ML estimates for known or invented materials:

## Si10H10CuN6O6 in P-1
ML-r2SCAN+rVV10 results
remark: without LO-TO splitting
highest zone-center phonon frequency: 3051 cm-1

## Gd3AlS6 in P2/m
ML-r2SCANh results
remark: without LO-TO splitting
highest zone-center phonon frequency: 439 cm-1

## monoclinic CaV6Si3C4 in No. 11
ML-r2SCAN results
remark: without LO-TO splitting
highest zone-center phonon frequency: 767 cm-1

## tetragonal CuZn2AlSe4 in No. 121
ML-r2SCAN results
remark: without LO-TO splitting
highest zone-center phonon frequency: 352 cm-1

## monoclinic MgInF5 in No. 15
ML-r2SCAN results
remark: without LO-TO splitting
highest zone-center phonon frequency: 607 cm-1

## Ag2GaSbSe4 in I-4
ML-r2SCANh results
remark: without LO-TO splitting
highest zone-center phonon frequency: 233 cm-1

## monoclinic RbLaF4 in No. 14
ML-r2SCAN results
remark: without LO-TO splitting
highest zone-center phonon frequency: 420 cm-1

## monoclinic BaGe(PO4)2 in No. 15
ML-r2SCAN results
remark: without LO-TO splitting
highest zone-center phonon frequency: 1208 cm-1

## Li2BiAuO4 in I4/mcm
ML-HSE06 results
remark: without LO-TO splitting
highest zone-center phonon frequency: 625 cm-1

## triclinic Sr2Cr5Ag3H3F13 in No. 1
ML-r2SCAN+rVV10 results
remark: without LO-TO splitting
highest zone-center phonon frequency: 1549 cm-1

## monoclinic Zn3Ga2S2Cl4 in No. 12
ML-HSEsol results
remark: without LO-TO splitting
highest zone-center phonon frequency: 398 cm-1

## hexagonal Cs2Zn3Cd3Te7 in No. 186
ML-r2SCAN+rVV10 results
remark: without LO-TO splitting
highest zone-center phonon frequency: 195 cm-1